# A fitted model's guesses for materials that may not exist (not first-principles results)

When CsPaN2 (R-3m, No. 166) is calculated with ML-r²SCAN+rVV10, the electron band mass is 0.95 m_e.

When NaAgCO3 (Ibca, No. 73) is calculated with ML-r2SCAN, the electron band mass is 0.95 m_e.